Surrogate-model predictions

estimated DFT-HSE06 gives the Nb$_{\mathrm{Zr}}$-S$_{\mathrm{O}}$ associate in monoclinic ZrO$_{2}$ an E$_{b}$ for Fermi energy at the conduction band edge (positive means attraction) of 0.45 eV.
surrogate DFT-HSE06 gives the Al$_{\mathrm{Ca}}$-Mg$_{\mathrm{Ca}}$ associate in CaF$_{2}$ (No. 225) an E$_{b}$ for Fermi energy at mid-gap (positive means attraction) of 0.25 eV.
ML-predicted DFT-HSE06 gives the Au$_{\mathrm{C}}$-C$_{\mathrm{Si}}$ associate in 4H-SiC an E$_{b}$ for (Au$_{\mathrm{C}}$-C$_{\mathrm{Si}}$) (q = 0) from Au$_{\mathrm{C}}$ (q = 0) + C$_{\mathrm{Si}}$ (q = 0) (positive means attraction) of 2.05 eV.
ML-DFT-HSE06 predicts that C on O's site next to interstitial K in cubic Y2O3 (Ia-3) has an E$_{b}$ for (C$_{\mathrm{O}}$-K$_{\mathrm{i}}$) (q = +3) from C$_{\mathrm{O}}$ (q = +2) + K$_{\mathrm{i}}$ (q = +1) (positive means attraction) of -0.16 eV.
ML-DFT-HSE06 gives the Ag$_{\mathrm{Cd}}$-Ag$_{\mathrm{Cd}}$ associate in CdTe an E$_{b}$ for (Ag$_{\mathrm{Cd}}$-Ag$_{\mathrm{Cd}}$) (q = -2) from Ag$_{\mathrm{Cd}}$ (q = -1) + Ag$_{\mathrm{Cd}}$ (q = -1) (positive means attraction) of -0.28 eV.
ML-estimated DFT-HSE06 gives the Mg$_{\mathrm{Ga}}$-Ta$_{\mathrm{Ga}}$ associate in GaAs an E$_{b}$ for (Mg$_{\mathrm{Ga}}$-Ta$_{\mathrm{Ga}}$) (q = +1) from Mg$_{\mathrm{Ga}}$ (q = -1) + Ta$_{\mathrm{Ga}}$ (q = +2) (positive means attraction) of 0.56 eV.
ML-DFT-HSE06 gives the Li$_{\mathrm{Al}}$-S$_{\mathrm{As}}$ associate in AlAs an E$_{b}$ for Fermi energy at mid-gap (positive means attraction) of 1.36 eV.
ML-predicted DFT-HSE06 gives vanadium at an interstitial site paired with vanadium at an interstitial site in monoclinic HfO$_{2}$ (No. 14) an E$_{b}$ for (vanadium$_{\mathrm{i}}$-vanadium$_{\mathrm{i}}$) (q = +3) from vanadium$_{\mathrm{i}}$ (q = +1) + vanadium$_{\mathrm{i}}$ (q = +2) (positive means attraction) of 0.12 eV.
ML-predicted DFT-HSE06 predicts that the Ag$_{\mathrm{Ti}}$-Sb$_{\mathrm{Ti}}$ associate in anatase TiO$_{2}$ has an E$_{b}$ for (Ag$_{\mathrm{Ti}}$-Sb$_{\mathrm{Ti}}$) (q = 0) from Ag$_{\mathrm{Ti}}$ (q = -1) + Sb$_{\mathrm{Ti}}$ (q = +1) (positive means attraction) of 0.22 eV.
ML-estimated DFT-HSE06 gives the N$_{\mathrm{Ge}}$-K$_{\mathrm{i}}$ associate in Ge an E$_{b}$ for (N$_{\mathrm{Ge}}$-K$_{\mathrm{i}}$) (q = 0) from N$_{\mathrm{Ge}}$ (q = -1) + K$_{\mathrm{i}}$ (q = +1) (positive means attraction) of 1.01 eV.
ML-DFT-HSE06 gives the Hf$_{\mathrm{Si}}$-Li$_{\mathrm{Si}}$ associate in alpha-quartz SiO$_{2}$ an E$_{b}$ for (Hf$_{\mathrm{Si}}$-Li$_{\mathrm{Si}}$) (q = 0) from Hf$_{\mathrm{Si}}$ (q = 0) + Li$_{\mathrm{Si}}$ (q = 0) (positive means attraction) of 1.72 eV.
surrogate DFT-HSE06 gives the Cu$_{\mathrm{i}}$-H$_{\mathrm{i}}$ associate in cassiterite (SnO$_{2}$) an E$_{b}$ for neutral defects (positive means attraction) of 0.01 eV.
ML-estimated DFT-HSE06 predicts that the Se$_{\mathrm{O}}$-Mn$_{\mathrm{i}}$ associate in InGaZnO$_{4}$ (No. 10) (ordered alloy phase) has an E$_{b}$ for (Se$_{\mathrm{O}}$-Mn$_{\mathrm{i}}$) (q = +6) from Se$_{\mathrm{O}}$ (q = +2) + Mn$_{\mathrm{i}}$ (q = +4) (positive means attraction) of -1.49 eV.
estimated DFT-HSE06 gives the Ga$_{\mathrm{Sc}}$-W$_{\mathrm{Sc}}$ associate in cubic Sc$_{2}$O$_{3}$ an E$_{b}$ for Fermi energy at the conduction band edge (positive means attraction) of -0.13 eV.
ML-estimated DFT-HSE06 predicts that the Li$_{\mathrm{Zr}}$-Ni$_{\mathrm{Si}}$ associate in ZrSiO$_{4}$ (No. 141) has an E$_{b}$ for Fermi energy at mid-gap (positive means attraction) of -0.86 eV.
estimated DFT-HSE06 gives the Re$_{\mathrm{Ga}}$-W$_{\mathrm{Ga}}$ associate in monoclinic Ga$_{2}$O$_{3}$ an E$_{b}$ for (Re$_{\mathrm{Ga}}$-W$_{\mathrm{Ga}}$) (q = +5) from Re$_{\mathrm{Ga}}$ (q = +2) + W$_{\mathrm{Ga}}$ (q = +3) (positive means attraction) of -2 eV.
ML-DFT-HSE06 gives the Co$_{\mathrm{i}}$-Li$_{\mathrm{i}}$ associate in GaN an E$_{b}$ for (Co$_{\mathrm{i}}$-Li$_{\mathrm{i}}$) (q = +3) from Co$_{\mathrm{i}}$ (q = +2) + Li$_{\mathrm{i}}$ (q = +1) (positive means attraction) of -0.76 eV.
ML-estimated DFT-HSE06 predicts that the As$_{\mathrm{Ti}}$-Sc$_{\mathrm{Ti}}$ associate in tetragonal SrTiO$_{3}$ has an E$_{b}$ for (As$_{\mathrm{Ti}}$-Sc$_{\mathrm{Ti}}$) (q = -2) from As$_{\mathrm{Ti}}$ (q = -1) + Sc$_{\mathrm{Ti}}$ (q = -1) (positive means attraction) of -0.1 eV.
surrogate DFT-HSE06 gives the Al$_{\mathrm{N}}$-Ca$_{\mathrm{Al}}$ associate in AlN an E$_{b}$ for (Al$_{\mathrm{N}}$-Ca$_{\mathrm{Al}}$) (q = 0) from Al$_{\mathrm{N}}$ (q = +1) + Ca$_{\mathrm{Al}}$ (q = -1) (positive means attraction) of 1.36 eV.
ML-predicted DFT-HSE06 gives As on In's site next to Mn on In's site in zinc-blende InP (F-43m) an E$_{b}$ for neutral defects (positive means attraction) of 0.87 eV.
ML-predicted DFT-HSE06 gives the C$_{\mathrm{O}}$-Zr$_{\mathrm{Sn}}$ associate in romarchite (SnO) an E$_{b}$ for (C$_{\mathrm{O}}$-Zr$_{\mathrm{Sn}}$) (q = +4) from C$_{\mathrm{O}}$ (q = +4) + Zr$_{\mathrm{Sn}}$ (q = 0) (positive means attraction) of 0.34 eV.
ML-predicted DFT-HSE06 predicts that the Ag$_{\mathrm{Si}}$-Ge$_{\mathrm{Si}}$ associate in Si has an E$_{b}$ for neutral defects (positive means attraction) of 0.11 eV.
ML-DFT-HSE06 gives the Zr$_{\mathrm{O}}$-N$_{\mathrm{i}}$ associate in ordered Hf$_{0.5}$Zr$_{0.5}$O$_{2}$ (No. 7) (ordered alloy phase) an E$_{b}$ for (Zr$_{\mathrm{O}}$-N$_{\mathrm{i}}$) (q = -1) from Zr$_{\mathrm{O}}$ (q = 0) + N$_{\mathrm{i}}$ (q = -1) (positive means attraction) of 1.27 eV.
estimated DFT-HSE06 predicts that the Ca$_{\mathrm{Al}}$-Sn$_{\mathrm{Al}}$ associate in rhombohedral perovskite LaAlO$_{3}$ has an E$_{b}$ for (Ca$_{\mathrm{Al}}$-Sn$_{\mathrm{Al}}$) (q = -1) from Ca$_{\mathrm{Al}}$ (q = -1) + Sn$_{\mathrm{Al}}$ (q = 0) (positive means attraction) of 0.01 eV.
ML-estimated DFT-HSE06 gives the Fe$_{\mathrm{Al}}$-Fe$_{\mathrm{Al}}$ associate in α-Al$_{2}$O$_{3}$ an E$_{b}$ for Fermi energy at mid-gap (positive means attraction) of 0.29 eV.
ML-DFT-HSE06 predicts that the Cu$_{\mathrm{Si}}$-Nb$_{\mathrm{Hf}}$ associate in hafnon (HfSiO$_{4}$) has an E$_{b}$ for (Cu$_{\mathrm{Si}}$-Nb$_{\mathrm{Hf}}$) (q = -3) from Cu$_{\mathrm{Si}}$ (q = -3) + Nb$_{\mathrm{Hf}}$ (q = 0) (positive means attraction) of 0.47 eV.
ML-estimated DFT-HSE06 predicts that the Mg$_{\mathrm{C}}$-Mn$_{\mathrm{i}}$ associate in C (No. 227) has an E$_{b}$ for Fermi energy at mid-gap (positive means attraction) of 4.74 eV.
ML-predicted DFT-HSE06 predicts that the Ge$_{\mathrm{Si}}$-Li$_{\mathrm{Si}}$ associate in beta-Si$_{3}$N$_{4}$ has an E$_{b}$ for (Ge$_{\mathrm{Si}}$-Li$_{\mathrm{Si}}$) (q = +1) from Ge$_{\mathrm{Si}}$ (q = 0) + Li$_{\mathrm{Si}}$ (q = +1) (positive means attraction) of 0.14 eV.
ML-predicted DFT-HSE06 gives nickel on the indium site paired with vanadium at an interstitial site in CuAu-type In$_{0.5}$Ga$_{0.5}$As (ordered alloy phase) an E$_{b}$ for (Ni$_{\mathrm{In}}$-vanadium$_{\mathrm{i}}$) (q = +1) from Ni$_{\mathrm{In}}$ (q = -1) + vanadium$_{\mathrm{i}}$ (q = +2) (positive means attraction) of 0.9 eV.
surrogate DFT-HSE06 gives the C$_{\mathrm{In}}$-O$_{\mathrm{i}}$ associate in bixbyite In$_{2}$O$_{3}$ (No. 206) an E$_{b}$ for (C$_{\mathrm{In}}$-O$_{\mathrm{i}}$) (q = +2) from C$_{\mathrm{In}}$ (q = +1) + O$_{\mathrm{i}}$ (q = +1) (positive means attraction) of 1.04 eV.
ML-DFT-HSE06 predicts that the v$_{\mathrm{Te}}$-C$_{\mathrm{i}}$ associate in ZnTe has an E$_{b}$ for Fermi energy at mid-gap (positive means attraction) of 1.93 eV.
surrogate DFT-HSE06 gives the v$_{\mathrm{Sb}}$-Cl$_{\mathrm{i}}$ associate in GaSb an E$_{b}$ for neutral defects (positive means attraction) of 1.88 eV.